A fitted model's guesses for materials that may not exist

ML-r2SCAN meta-GGA run on magnesium metaborate (MgB2O4) in #60 finished: bulk elastic modulus = 84 GPa